Machine-learning estimates for real and hypothetical materials (not first-principles results):

P63/m Si3N4(11-20) on I4/mmm La2O2Te(102) by ML-r²SCAN+rVV10 (remark: this method failed a lab check) => work of separation 1.79 J m⁻²